Estimates for ideal, clean interfaces

ML-r2SCAN+rVV10 predicts that Li(110) on Ta-ended Ta2AlC(0001) (211 MAX structure) (remark: this method has passed no lab check, and failed one on pairs that react) has a work of separation of 2.31 J/m². ML-r2SCAN+rVV10 predicts that P3121 GeO2(10-11) on I4/mmm Ba4As2O(001) has a work of separation of 1.47 J/m². ML-r2SCAN+rVV10 predicts that SrMg2Bi2(10-11) with a TbZn(111) overlayer (remark: this method failed a lab check: work of separation) has a work of separation of 1.43 J/m². ML-r2SCAN+rVV10 gives gallium antimonide (111)A with a tungsten diboride (0001) overlayer (remark: this method failed a lab check: work of separation) a work of separation of 2.79 J/m². ML-r2SCAN+rVV10 predicts that zirconium(0001) on ε-TaN-type tantalum nitride (11−20) (remark: this method has passed no lab check, and failed one on pairs that react) has a work of separation of 4.12 J/m². ML-r2SCAN+rVV10 predicts that P4/nmm AgLaOS(102) on Cmcm AgCuS(010) has a work of separation of 0.56 J/m². ML-r2SCAN+rVV10 predicts that PdGa(111) with a β-W(111) overlayer has a work of separation of 4.97 J/m². ML-r2SCAN+rVV10 predicts that rubidium oxide (100) with a CuRhO2(01-12) overlayer has a work of separation of 0.58 J/m². ML-r2SCAN+rVV10 predicts that cubic carbon(110) with a Cu3Au(100) overlayer (remark: this method failed a lab check: work of separation) has a work of separation of 3.37 J/m². ML-r2SCAN+rVV10 gives Pm-3m TbHg(100) on Fm-3m HfB12(111) a work of separation of 4.11 J/m². ML-r2SCAN+rVV10 predicts that LaPd3(100) with a Sc3InN(100) overlayer has a work of separation of 3.58 J/m². ML-r2SCAN+rVV10 gives perovskite calcium stannate (100) with a strontium fluoride (110) overlayer a work of separation of 1.03 J/m².